Estimated by a model fitted to DFT

With ML-r2SCAN+rVV10, we obtain for hexagonal LiPd (0001) on top of β-Mo2N (101) a work of separation W_sep of 3.81 J m⁻².

Calculations on C40 TaGe2 (10-10) on top of orthorhombic YGe3 (010) with ML-r2SCAN+rVV10 yield a work of separation W_sep of 2.54 J m⁻².

With ML-r2SCAN+rVV10, we obtain for hexagonal Ru (10-10) on top of ferroelectric orthorhombic ZrO2 (100) (remark: this method failed a lab check: work of separation) a work of separation W_sep of 1.75 J m⁻².

Calculations on P-62m TaN(10-10) on Pnma Ni3B(010) with ML-r2SCAN+rVV10 yield a work of separation W_sep of 4.47 J m⁻².

With ML-r2SCAN+rVV10, we obtain for Pnma GdGaO3(100) on R-3c Ga2O3(01-12) a work of separation W_sep of 1.66 J m⁻².

Calculations on cubic YZn (100) on top of orthorhombic AgCuS (010) with ML-r2SCAN+rVV10 (remark: this method failed a lab check: work of separation) yield a work of separation W_sep of 3.1 J m⁻².

With ML-r2SCAN+rVV10, we obtain for a film of CuAu (101) on HfN (110) (remark: this method has passed no lab check, and failed one on pairs that react) a work of separation W_sep of 3.03 J m⁻².

With ML-r2SCAN+rVV10, we obtain for rock-salt ThSe (100) on top of cubic BaO (100) (remark: this method failed a lab check: work of separation) a work of separation W_sep of 0.8 J m⁻².

With ML-r2SCAN+rVV10, we obtain for cubic TiW (110) [bcc (110)] on top of fluorite-type PtIn2 (110) a work of separation W_sep of 3.58 J m⁻².

With ML-r2SCAN+rVV10, we obtain for R-3m NaLuS2(10-14) on Ibam SiSe2(010) a work of separation W_sep of 0.24 J m⁻².

Calculations on D022 NbGa3 (101) on top of CsCl-type TbZn (100) with ML-r2SCAN+rVV10 yield a work of separation W_sep of 3.24 J m⁻².

Calculations on orthorhombic Ag2SO4 (001) on top of layered LiNbO2 (0001) with ML-r2SCAN+rVV10 yield a work of separation W_sep of 1.08 J m⁻².

Calculations on hexagonal WN (10-10) on top of SiC (110) [F-43m] with ML-r2SCAN+rVV10 (remark: this method failed a lab check: work of separation) yield a work of separation W_sep of 1.9 J m⁻².

Calculations on P-6m2 NbN(10-12) on Im-3m Cs(100) with ML-r2SCAN+rVV10 yield a work of separation W_sep of 0.99 J m⁻².

With ML-r2SCAN+rVV10, we obtain for cubic YB6 (111) on top of palmierite-type Ba3P2O8 (0001) (remark: this method failed a lab check: work of separation) a work of separation W_sep of 0.62 J m⁻².

With ML-r2SCAN+rVV10, we obtain for tetragonal ZrS (001) on top of tetragonal K2PdCl4 (201) (remark: this method failed a lab check: work of separation) a work of separation W_sep of 0.46 J m⁻².

Calculations on rhombohedral KDyS2 (10-11) on top of SnSe (100) [Pnma] with ML-r2SCAN+rVV10 yield a work of separation W_sep of 0.34 J m⁻².

With ML-r2SCAN+rVV10, we obtain for P41212 SiO2(001) on I41/a HfGeO4(001) a work of separation W_sep of 2.77 J m⁻².

With ML-r2SCAN+rVV10, we obtain for tetragonal YSi2 (103) on top of fcc Pt (100) a work of separation W_sep of 4.97 J m⁻².

With ML-r2SCAN+rVV10, we obtain for Fdd2 Au2O3(110) on Pm-3m SrTiO3(110) a work of separation W_sep of 1.99 J m⁻².

Calculations on cubic Nb3Pt (111) on top of hexagonal Sr3GaN3 (0001) with ML-r2SCAN+rVV10 (remark: this method failed a lab check: work of separation) yield a work of separation W_sep of 3.38 J m⁻².

Calculations on β′-NbRu (101) on top of hexagonal BeO (11-20) with ML-r2SCAN+rVV10 (remark: this method failed a lab check: work of separation) yield a work of separation W_sep of 1.2 J m⁻².

With ML-r2SCAN+rVV10, we obtain for delafossite PtCoO2 (0001) on top of hexagonal Ru7B3 (10-10) a work of separation W_sep of 5.39 J m⁻².

With ML-r2SCAN+rVV10, we obtain for cubic Ca (100) on top of cubic GaP (110) (remark: this method failed a lab check: work of separation) a work of separation W_sep of 1.61 J m⁻².